K5In5I12Br8 in P21/c | ML-HSE06 hybrid DFT | predicted band gap: 3.16 eV
Au1 Cs2 Yb1 in Cmcm, No. 63 | ML-DFT (PBEsol) | predicted band gap: 0.00 eV
La in P6$_3$/mmc, No. 194, Ag in dilute solid solution | ML-r2SCAN meta-GGA | ΔH$_{sol}$ (elemental solute reference): -0.03 eV
(ZnO)$_{0.744}$(In$_2$O$_3$)$_{0.111}$(SnO$_2$)$_{0.144}$ glass | ML-r2SCAN+rVV10 (remark: a learned potential made the glass) | mass per unit volume: 6.11 g/cm^3
Tl(0001) deposited on Sr-terminated SrHfO$_3$(010) | ML-r2SCAN+rVV10 with HSE06 band edges | Schottky barrier Φ$_n$: 2.68 eV
amorphous Si61Cu35Ba4 oxynitride with 50% N | ML-r2SCAN with HSE06's shift (remark: a learned potential made the glass; this method failed a lab check) | predicted optical band gap E$_g$ from the Tauc plot: 3.77 eV
half-Heusler TaPtGa | ML-r2SCAN meta-GGA | high-frequency relative permittivity: 18.9
SrTe in Fm-3m, Pm on Sr's site, in the growth that favours it most | ML-r2SCAN+rVV10 with HSE06 band edges (remark: further charges may be stable) | formation energy for E$_F$ in the middle of the band gap: -0.60 eV